Machine-learning estimates, not calculations

formula & system & theory & remark & transition level below conduction band (0/-1) [eV] \\
\hline
monoclinic HfO$_{2}$ & hydrogen interstitial complexed with iron on the hafnium site & ML-HSE06 & shallow levels aren't counted & 2.83 \\